Estimates, from a fitted model

For each compound: ML-estimated formation enthalpy [eV/at.]; ML-estimated coefficient of thermal expansion [10⁻⁶/K]; ML-estimated volume per atom [Å³]; ML-estimated highest Raman-active frequency [cm⁻¹]
sodium nickel fluoride (Na2NiF6) -2.3 28.5 12.32 643
rubidium zinc bromide (Rb4ZnBr6) -1.8 38.6 35.8 182
CsBrO2F2 -1.2 49.4 20.5 758
Cd7.5P3.4As0.6I6 -0.47 18.8 29.3 330
B4.222S0.08C0.92 -0.17 4.0 7.72 1500
GdZn0.92Ga0.08 -0.42 15.2 23.4 151
Br2O5 0.03 43.6 15.94 895
silver yttrium selenide (AgY5Se8) -1.9 10.1 26.0 235
SiFe4Ni (P4/mcc) -0.22 11.6 11.67 377
LuCl (lutetium monochloride) -1.8 19.5 25.2 216
Te2Cl2O13 -0.38 25.8 14.70 1270
nickel iodide (Ni6I5) -0.24 23.6 23.0 253
thulium manganese oxide (Tm0.5Mn1.5O3) (P63cm) -2.6 9.0 11.11 749
BaBi intermetallic -1.0 17.4 42.2 105
GaF5 -1.9 23.8 13.07 730
tungsten sulfide (WS4) -0.43 21.5 22.9 532
aluminum hydride (AlH4Al3) -0.03 17.9 12.46 1417
cesium barium aluminum hydride (Cs3BaAl2H11) -0.40 21.6 18.87 1542
MgTiS3 -1.5 13.7 18.94 394
barium strontium oxide (Ba0.1Sr0.9O0.96) (Fm-3m) -3.0 13.8 17.58 336
iron cobalt oxide (FeCoO3) -1.5 9.1 9.50 646
SbMgF7 -2.9 17.9 13.82 706
Tl3Cd3H2Cl11 -1.1 25.7 25.6 841
Rb2PtBr4I2 (I4/mmm) -1.1 43.1 34.6 226
Rb6Sc21O34Cl -3.6 10.2 13.98 742
Se3Ti -1.0 15.3 21.3 347
DyMo2 0.01 7.3 19.57 286
zinc tungsten oxide (Zn2W3O8) -2.0 6.8 11.05 829
Gd4Zr3Se12 -1.8 12.6 24.0 244
KLu2B3O8 -3.1 9.2 12.05 1453
Ca2ZnO3 -2.8 12.6 12.84 597